These calculated values have been blurred a little, so none is exact

When the La_Hf substitutional defect adjacent to substitutional N on the O site in monoclinic HfO2 is calculated with approximate HSE06 (remark: La_Hf–N_O(+1) has rearranged away from the named sites; the host may rearrange around La_Hf–N_O(+1)), the defect-pair binding energy for La_Hf(-1) + N_O(+2) → La_Hf–N_O(+1) is 0.95 eV.